Predictions of a model fitted to DFT for possibly hypothetical materials

According to ML-r2SCAN+rVV10, a bilayer of InSe (remark: this method failed a lab check) has a separation energy per unit area of 0.240 J/m^2.